{"formula": "Ba2Sc8Al2Co3Ag6", "sg": "R-3m", "xc": "ML-r2SCAN", "C12 [GPa]": 41}
{"formula": "AgNiScSe₃", "sg": "C2/m, No. 12", "xc": "ML-r2SCAN", "C12 [GPa]": 39}